Estimates, from a fitted model

For each compound: ML-estimated temperature of fusion [K]; ML-estimated Debye temperature [K]; ML-estimated thermal conductivity κ [W/mK]
K<sub>0.36</sub>Rb<sub>0.64</sub>I = 840 110 1.31
V<sub>4</sub>CoIr = 1800 420 14.7
SrFe<sub>13</sub> = 1500 390 17.2
Bi7Pb2 = 500 100 7.9
CuNi2Te2 = 1200 220 16.6